Learned estimates of DFT results (not calculations):

At the ML-r²SCAN level, Y₁₂Co₆Au (Im3̄) shows a current spin polarization of 5 %.
According to ML-r2SCAN+rVV10, Cr₂Te₃ (R3̄m) has a vibrational Helmholtz energy A_vib at 298 K of -38 meV atom⁻¹.
According to ML-r²SCAN, CuMnHfS₄ (Imma) has a c_v at 298 K of 0.374 J/(g K).
According to ML-r²SCAN, BaMg₂Ga₂N₄ (Cm) has a DOS-weighted average phonon frequency ω_av of 351 cm-1.